Crystal  Space group  Functional  Remark  Result
non-crystalline Al-B-H (19 at.% B and 14 at.% H, balance Al, ρ = 2.285 g/cm³)  -  ML-r2SCAN+rVV10  a learned potential made the glass  Young modulus 117 GPa
monoclinic Gd₂LaRb₃S₆  C2/m  ML-r2SCAN+rVV10  -  electron effective mass m* 0.70 mₑ
cubic LuRh₂(100) grown on tetragonal ZnF₂(100), lattice match 4  -  ML-r2SCAN+rVV10  this method failed a lab check  work per unit area to separate the interface into two free surfaces 2.56 J/m2
Ru(0001) on Pd2Si(0001) (Fe2P structure)  -  ML-r2SCAN+rVV10  this method failed a lab check  reversible work per unit area to separate the interface into two free surfaces 3.68 J/m2